| crystal | space group | functional | ε(0) |
|---|---|---|---|
| In$_2$Ge$_2$O$_7$ | C2/m, no. 12 | ML-r2SCANh | 10 |